Surrogate-model predictions for possibly hypothetical materials

We ran ML-r2SCAN meta-GGA on NaLiPd2F6 (R3, No. 146) and found that its electron effective mass m* is 8 m_0.

We ran ML-r2SCAN meta-GGA on Cs2PbZnO4 (Pc, No. 7) and found that its electron effective mass m* is 0.4 m_0.

We ran ML-r2SCAN+rVV10 on RaSrI4 (P4/mmm, No. 123) and found that its electron effective mass m* is 0.5 m_0.

We ran ML-r2SCAN meta-GGA on K2Na6Mg7ZnH24 (R-3, No. 148) and found that its electron effective mass m* is 0.5 m_0.

We ran ML-r2SCAN+U on CsY(SO4)2 (P-3) and found that its electron effective mass m* is 1.9 m_0.

When Ga2SnO4 (Ama2, No. 40) is calculated with ML-r2SCAN meta-GGA, the electron effective mass m* is 1.1 m_0.

We ran ML-r2SCAN meta-GGA on Hf4Zr2Al3Ni6Bi3 (P222_1, No. 17) and found that its electron effective mass m* is 0.8 m_0.

We ran ML-r2SCAN+U on Li2MnV(P2O7)2 (P1, No. 1) and found that its electron effective mass m* is 9 m_0.

When Rb4V2O7 (C2/m) is calculated with ML-r2SCAN meta-GGA, the electron effective mass m* is 7 m_0.

We ran ML-r2SCAN+U on Mn6(VO4)4·H2O (Cc, No. 9) and found that its electron effective mass m* is 12 m_0.

When MgNi5O6 (C2/m) is calculated with ML-r2SCAN meta-GGA, the electron effective mass m* is 1.8 m_0.

We ran ML-r2SCAN+rVV10 on Sn4GeSe5 (Pnma) and found that its electron effective mass m* is 0.3 m_0.